formula  symmetry  case  functional  remark  (0/-) charge transition level above the VBM [eV]
CaLi₂GeO₄  #121  nitrogen-for-oxygen substitution (N(O))  ML-HSE06  further charges may be stable  2.80
Mn₃Li₈Si₄O₁₅  #5  gallium-for-manganese substitution (Ga(Mn))  ML-HSE06  further charges may be stable  3.78
GaZn₂NaTe₄  #121  zinc vacancy (V(Zn))  ML-r2SCAN with HSE06 band edges  further charges may be stable  0.38
Ti₄Sr₂O₉F₂  #216  carbon-for-oxygen substitution (C(O))  ML-r2SCAN with HSE06 band edges  further charges may be stable  2.87
CuYBaTe₂S  #63  antimony-for-sulfur substitution (Sb(S))  ML-HSE06  further charges may be stable  0.47
Au3SnP7  P21/m  C on P's site  ML-HSE06  further charges may be stable  0.03
BeCdTe₂  #122  nitrogen-for-tellurium substitution (N(Te))  ML-r2SCAN+rVV10 with HSE06 band edges  further charges may be stable  0.08
HgZn₂Mg₉S₁₂  #148  fluorine-for-sulfur substitution (F(S))  ML-HSE06  further charges may be stable  2.23
HfAgKTe₂S  #62  sulfur vacancy (V(S))  ML-r2SCAN+rVV10 with HSE06 band edges  further charges may be stable  0.85
Zn₃TeSe₂  #14  nitrogen-for-selenium substitution (N(Se))  ML-HSE06  further charges may be stable  0.06
Ba₂Si₃O₈  #4  carbon-for-oxygen substitution (C(O))  ML-r2SCAN with HSE06 band edges  further charges may be stable  3.17
Zn₂CaSb₂  #164  lithium-for-calcium substitution (Li(Ca))  ML-DD-RSH-CAM  further charges may be stable  0.00